Wherever a method is named below, the value is a machine-learned estimate of what it would give, not a calculation or measurement. Some random noise has been added.

Our surrogate r2SCAN+rVV10 estimate of the relaxed work of separation for Au(001) on TaN-terminated ε-Fe2N-type Ta2N(10-11) with Ti at 2.1 atoms per nm² trapped beneath the film (remark: this method has passed no lab check, and failed one on pairs that react) is 2.9 J m⁻².
The value we adopt for the surrogate HSE06 interstitial binding energy (relative to the existing neutral cluster and a distant neutral interstitial, positive if bound) of the defect in diamond cubic Si (Fd-3m) made by adding interstitial B to a vacancy whose nearest neighbours include three Mg is 2.4 eV.
Entry for the Mn-Al pair (Mn_Si–Al_i) in zinc-blende GeSi (F-43m, no. 216, chemically ordered alloy): surrogate HSE06 E_bind (neutral pair from neutral constituents, energy cost of separating the pair) = 2.20 eV.
The surrogate HSE06 number for the binding energy (positive if they attract) (between neutral defects) of a complex of arsenic replacing oxygen and silicon replacing oxygen (As_O–Si_O) in quartz-type germanium(IV) oxide is about 1.1 eV.
Property: binding energy (positive if they attract) (between neutral defects); system: a vanadium interstitial defect complexed with In replacing Ti in antiferrodistortive strontium titanate; surrogate HSE06 value: 3.5 eV.
The surrogate HSE06 value of the interstitial-to-cluster binding energy for Ge containing an extra Ni atom between lattice sites attached to the vacancy-centred B3V cluster (remark: all defects neutral) is 2.44 eV.
What does surrogate HSE06 give for the pairing energy (neutral pair from neutral constituents, positive means attraction) of Ba on Sn's site next to Nb on Sn's site in rutile SnO2 (P42/mnm)? 3.6 eV.
Going by surrogate r2SCAN, the segregation energy (negative when the best interface site is more stable than a site inside the semiconductor) for the V4As3 (relaxed from COD 1527137)/Si(111) heterointerface hosting the Cu interstitial (remark: an idealized interface) should be about -1.0 eV.
For the E_bind (energy released on pairing) for neutral pair from neutral constituents for Ba on Si's site next to Ba on Si's site in zinc-blende SiGe (F-43m, an ordered alloy), the surrogate HSE06 value is 1.5 eV.
Result for interstitial Cu next to interstitial Zr in ceria (CeO2) (Fm-3m), surrogate HSE06 level, E_bind for neutral defects (positive = bound): 0.6 eV.
Turning to the Au(001)-on-rhombohedral MoB2-type MoB2(10-14) interface carrying S at an areal density of 2.9 nm^-2 (remark: not checked against measurements), the surrogate r2SCAN relaxed separation energy per unit area amounts to 1.0 J m⁻².
Next is Ag(111) in contact with TaN-terminated ε-Fe2N-type Ta2N(-12-11) across an interface containing F at 0.60 monolayer coverage (remark: this method has passed no lab check, and failed one on pairs that react), where surrogate r2SCAN+rVV10 puts the work of separation (relaxed, with the impurity staying on whichever surface gives the lower energy) at 0.40 J m⁻².
Checked the surrogate HSE06 incremental interstitial binding energy for the H interstitial attached to a vacant site bordered by one Al in substitutional positions in diamond-cubic germanium (Fd-3m) (remark: all defects neutral) and got about 2.1 eV.
